Output of a DFT surrogate:

ML-r²SCAN+rVV10 predicts that a film of Co2Si(100) (Pnma) on Si3N4(10-10) (P63/m) (remark: this method failed a lab check) has a work of separation W_sep of 3.3 J/m^2.